ML-r²SCAN with HSE06 band edges predicts that ErPt2 on GaN(10-10) (remark: this method failed a lab check; 4f levels left out) has a Schottky barrier height for electrons of 1.3 eV.
ML-HSE06+SOC gives a Ga0.1875Al0.8125As/GaAs heterostructure, pseudomorphic on InP(001) (remark: this method failed a lab check) a conduction band discontinuity ΔE_c (positive if higher in GaAs) of -0.4 eV.
ML-DFT (r2SCAN) predicts that the (130) surface of SrGaSn5 [Cmc21] has a surface energy σ of 0.4 J/m2.
ML-DFT (r2SCAN) gives Sc6GaAl2(110) surface [P42/mnm, no. 136] an E_vac − E_F of 3.5 eV.
ML-r²SCAN+rVV10 predicts that La4CuSeTe2 [P-4m2] has a G-modulus of 26 GPa.
an ML model of the study of a defect (r²SCAN+rVV10, against HSE06's band edges) gives P on S's site in In2Ga4S9 [P-4n2] (remark: further charges may be stable) a defect formation energy E_f (E_F at midgap, most favorable chemical potentials) of 1.0 eV.
ML-DFT (r2SCAN) gives K2Zn3H8 [P21/c, no. 14] a bulk modulus K of 17 GPa.
ML-DFT (r2SCAN) predicts that a dilute Mn solute in tin [I41/amd, no. 141] has a ΔH_sol (elemental solute reference) of 0.5 eV.